Estimates, from a fitted model

Columns: ML-estimated Debye temperature [kelvin]; ML-estimated formation enthalpy [eV/atom]; ML-estimated melting temperature [K]; ML-estimated highest optical mode frequency [cm⁻¹]
EuSi4 390 -0.35 1200 457
ytterbium chromium phosphide Yb₂Cr₁₂P₇ 450 -0.60 1700 437
HfTaFeNi 290 -0.32 1800 247
intermetallic Mg₃Lu₅ 200 -0.10 1200 205
intermetallic SrCu₄Pt₂ 280 -0.31 1400 228
Nd(Sb₃Ir)₄ 250 -0.46 1500 213
Ni₂GeO₂ 380 -1.09 1300 623
AlGaMo 480 -0.29 1700 389
cubic NiSe₀.₄S₁.₆ (Pa3̄) 390 -0.42 1200 457
lanthanum nickel antimonide LaNiSb₂ 260 -0.85 1600 190
cubic platinum tungsten carbide Pt₆W₆C (Fd3̄m) 320 -0.18 2200 414
IrIn3As3 (Cm) 230 -0.34 1200 248
MgSb (P63/mmc) 250 -0.37 1000 238
Cu₂.₉Ag₀.₁SbSe₄ 230 -0.22 870 219
SbRu2 300 -0.07 1700 269
thulium palladium iodide Tm₅Pd₂I₄ 160 -1.17 1500 182
CuIr₂Te₃.₁Se₀.₉ 170 -0.29 1200 224
intermetallic Bi₃Rh 140 -0.16 840 168
intermetallic InIr₂ 240 -0.06 1800 216
As₂IrS 310 -0.52 1500 390
B₂.₆₃Mo₅P₀.₃₇ 530 -0.39 2500 614
Sr3ZnPtS6 280 -1.57 1400 370
PtSb₁.₂₁Sn₀.₇₉ 250 -0.51 1300 204
ScCo6In6 (P6/mmm) 330 -0.16 1300 286
tetragonal neodymium indium antimonide NdInSb₂ (I4₁/amd) 210 -0.74 1300 152
SrMnSe2O7 310 -1.73 1100 852
EuO₁.₉₅As₁.₇P₀.₃ 270 -2.06 1300 741
cubic indium cadmium oxide In₀.₈₉Cd₀.₁₁O (Fm3̄m) 310 -1.59 1400 559
TbSi₃B 450 -0.41 1400 642
hexagonal niobium barium rhenium phosphide NbBa₀.₂Re₀.₈P (P6̄2m) 330 -0.70 2200 420
Si2Ru 600 -0.50 1800 488
SrZr4Ge12 380 -0.59 1600 266